Surrogate-model predictions

compound  theory  work of separation [J/m²]
Cmcm NiB(010) on P-6m2 WC(10-10)  estimated r2SCAN+rVV10  3.2
F-43m CdS(110) on Fm-3m Li2Te(110)  estimated r2SCAN+rVV10  0.4